Learned estimates of DFT results for real and hypothetical materials (not calculations).

With ML-r2SCAN, we obtain for K2Na3P3O10 (C2/c) an electron Frohlich coupling of 3.8. With ML-r2SCAN, we obtain for Si3Sn7Bi2O11 (P-1) an electron Frohlich coupling of 1.15. With ML-r2SCAN+rVV10 and r2SCAN, we obtain for BiScBaSe₈ (P2₁2₁2₁, No. 19) an electron Frohlich coupling of 1.24. Calculations on Sr₂BaI₆ (C2/m, No. 12) with ML-r2SCAN+rVV10 and r2SCAN yield an electron Frohlich coupling of 3.44.